| Formula | Space group | Functional | Result |
|---|---|---|---|
| B2As | Fddd | ML-HSE06 | estimated energy band gap 2.47 eV |
| Ga₃Ni₂Ba | R3m | ML-r2SCAN | bulk modulus 81 GPa |